Compound, Method, Specific mass [g/cm3]
amorphous Si90Mg10 oxynitride with 37% N, an ML model of a learned potential, 2.63
non-crystalline Sr0.56Si0.44O0.8N0.43, an ML model of a learned potential, 3.88
non-crystalline Al21Ge52Se27 (at.%), an ML model of a learned potential, 4.35
non-crystalline Sb27Se73 (at.%), an ML model of a learned potential, 5.01
amorphous La88Cd10Si2 oxide, an ML model of a learned potential, 5.68
non-crystalline GaO0.83N0.45, an ML model of a learned potential, 4.43
non-crystalline Ga9Sb4Te87 (at.%), an ML model of a learned potential, 5.75
amorphous Mg58Si42 oxynitride with 39% N, an ML model of a learned potential, 2.84
non-crystalline Si0.67Y0.27Ti0.06O0.93N0.62, an ML model of a learned potential, 3.52
non-crystalline Si9As14Te11S66 (at.%), an ML model of a learned potential, 2.75
amorphous Mg53Si29Al18 oxide, an ML model of a learned potential, 2.75
non-crystalline As45Se55 (at.%), an ML model of a learned potential, 4.25
amorphous Sb17Ta5Te65S13, an ML model of a learned potential, 5.62
non-crystalline Ge21Si50Sb21S8 (at.%), an ML model of a learned potential, 4.29
"non-crystalline SiO2–Al2O3–Y2O3 (77.3 mol% SiO2, 19 mol% Al2O3, 3.7 mol% Y2O3)", an ML model of a learned potential, 2.50
amorphous Ge20As19Se61, an ML model of a learned potential, 4.06